Ba2Pd2As (No. 12) / ML-r2SCAN+rVV10 / bulk modulus 48.1 GPa
amorphous La89Mo11 oxide / ML-r2SCAN+rVV10 (remark: a learned potential made the glass) / density 6.19 g/cm³
KTa0.25Nb0.75O3/SrHfO3 on NdScO3(001) / an ML model of a dielectric-dependent hybrid + spin-orbit coupling (remark: this method failed a lab check) / hole barrier from the first layer into the second 0.48 eV
C3H9F3GaOP (No. 9) / ML-r2SCAN+rVV10 / hole mass 9.7 m_e
crystalline NiW on amorphous SiO2 / ML-r²SCAN (remark: a learned potential made the glass; this method failed a lab check) / effective work function 4.36 eV
InSe (R3m), F on Se's site / ML-r2SCAN+rVV10 with HSE06 band edges (remark: further charges may be stable) / transition level above valence band (+1/0) 0.87 eV
non-crystalline silicon titanium boron oxynitride (Ti/(Si+Ti+B) = 0.25, B/(Si+Ti+B) = 0.11, N/(N+O) = 0.64) / ML-r2SCAN+rVV10 (remark: a learned potential made the glass) / formation energy -1.76 eV/atom
NiPt2O5 (No. 6) / ML-r2SCAN+U+rVV10 / formation energy -0.77 eV per atom
Au3Cu/diamond (110) contact / ML-r2SCAN with HSE06 band edges (remark: this method failed a lab check) / electron barrier 3.85 eV
non-crystalline Ge0.07As0.17Sb0.24Se0.52 / ML-r2SCAN+D3 (remark: a learned potential made the glass) / estimated gap without tail states 1.52 eV
ordered Si0.1875Sn0.125Ge0.6875(110) surface (No. 56), from the bulk band edges / ML-HSE06 / ionization potential 4.73 eV
non-crystalline Ti0.46La0.4Ta0.14O1.87 / ML-r2SCAN+rVV10 (remark: a learned potential made the glass) / formation energy -3.53 eV/atom
PtTe2 monolayer supported on Co (0001) / ML-r2SCAN+rVV10 with HSE06 band edges (remark: this method failed a lab check) / electron barrier 0.92 eV
InAsP (P fraction 0.625)/In0.375Ga0.625As0.8125Sb0.1875 heterostructure (substrate: GaP(001)) / ML-HSE06 + spin-orbit coupling (remark: this method failed a lab check) / electron barrier from the first layer into the second 0.12 eV
K2Sc2NpO7 (No. 149) / ML-r²SCAN (remark: without LO-TO splitting) / highest zone-center phonon frequency 704 cm⁻¹
X1 oxyorthosilicate-type La2SiO5 (−101) covered by Rh (111) / ML-r2SCAN+rVV10 with HSE06 band edges / electron barrier 3.21 eV